Machine-learning estimates, not calculations

{"formula": "tetragonal SrTiO3", "case": "migration of the F_O–V_O pair, charge state +3", "xc": "ML-estimated DFT (r2SCAN)", "migration barrier [eV]": 0.88}
{"formula": "tetragonal ZrO2", "case": "interstitial Ru diffusion, charge state +1", "xc": "ML-DFT (r2SCAN)", "migration barrier [eV]": 2.19}
{"formula": "Al2O3", "sg": "R-3c", "case": "S migration by the vacancy mechanism, corundum, on O's site, paired with a vacancy of O, charge -2", "xc": "ML-hybrid DFT (HSE06)", "migration barrier [eV]": 5.41}
{"formula": "Si2N2O", "sg": "Cmc21", "case": "Ru migration by the interstitial mechanism, orthorhombic, charge +1", "xc": "ML-estimated DFT (r2SCAN)", "migration barrier [eV]": 0.67}
{"formula": "GaN", "sg": "P63mc", "case": "Mn migration by the interstitial mechanism, wurtzite, charge +3", "xc": "ML-estimated DFT (r2SCAN)", "migration barrier [eV]": 1.38}
{"formula": "monoclinic HfO2", "case": "interstitial Ti diffusion, charge state 0", "xc": "estimated DFT (r2SCAN)", "migration barrier [eV]": 2.67}
{"formula": "rhombohedral LiTaO3", "case": "interstitial Fe diffusion, charge state 0", "xc": "ML-predicted hybrid DFT (HSE06)", "migration barrier [eV]": 0.76}
{"formula": "GeO2", "sg": "P42/mnm", "case": "N migration by the interstitial mechanism, rutile, charge +3", "xc": "surrogate DFT (r2SCAN)", "migration barrier [eV]": 1.59}
{"formula": "rhombohedral YOF", "case": "interstitial W diffusion, charge state +2", "xc": "ML-predicted DFT (r2SCAN)", "migration barrier [eV]": 1.69}
{"formula": "zincblende GaSb", "case": "interstitial Pd diffusion, charge state +2", "xc": "estimated DFT (r2SCAN)", "migration barrier [eV]": 0.54}
{"formula": "ZnSe", "sg": "F-43m", "case": "Ga migration by the vacancy mechanism, zinc-blende, on Se's site, paired with a vacancy of Se, charge +1", "xc": "surrogate DFT (r2SCAN)", "migration barrier [eV]": 1.68}
{"formula": "wurtzite ZnO", "case": "migration of the Te_O–V_O pair, charge state 0", "xc": "estimated hybrid DFT (HSE06)", "migration barrier [eV]": 3.1}